Surrogate-model predictions

cubic Li(100)/cubic Lu₂Sn₂O₇(110) interface by estimated r²SCAN+rVV10 (remark: this method failed a lab check: work of separation) => work of separation 2.29 J/m²
Si-ended V₃Si(111) (A15 structure)–Cu(001) interface by estimated r²SCAN+rVV10 (remark: this method has passed no lab check, and failed one on pairs that react) => work of separation 3.33 J/m²
V₂C(110) (ζ-Fe2N structure)–Li(110) interface by estimated r²SCAN+rVV10 (remark: this method has passed no lab check, and failed one on pairs that react) => work of separation 2.24 J/m²
MoC(10−10) (tungsten carbide structure)–Rh(111) interface by estimated r²SCAN+rVV10 (remark: this method has passed no lab check, and failed one on pairs that react) => work of separation 5.17 J/m²
Ti(0001) on ZrSiO4(100) (zircon structure) by estimated r²SCAN+rVV10 (remark: this method failed a lab check: a work of adhesion's change between two substrates) => work of separation 2.11 J/m²
cubic ZnCr₂O₄(100)/cubic CoAl₂O₄(100) interface by estimated r²SCAN+rVV10 => work of separation 6.01 J/m²
cubic Co₂MnSi(111)/tetragonal LaSF(001) interface by estimated r²SCAN+rVV10 (remark: this method failed a lab check: work of separation) => work of separation 1.81 J/m²
hexagonal BaAl₂O₄(0001)/rhombohedral Ca₂AsI(0001) interface by estimated r²SCAN+rVV10 => work of separation 0.24 J/m²
HfO₂(111) (baddeleyite structure)–Re(0001) interface by estimated r²SCAN+rVV10 (remark: this method failed a lab check: a work of adhesion's change between two substrates) => work of separation 1.51 J/m²
tetragonal SmSF(001)/monoclinic HfSe₃(101) interface by estimated r²SCAN+rVV10 => work of separation 0.48 J/m²
P6/mmm HfB2(11-20) on Fm-3m Rb2SnCl6(100) by estimated r²SCAN+rVV10 (remark: this method failed a lab check: work of separation) => work of separation 0.53 J/m²
Ni₂B(101) (CuAl2 structure)–Ba(110) interface by estimated r²SCAN+rVV10 (remark: this method has passed no lab check, and failed one on pairs that react) => work of separation 2.48 J/m²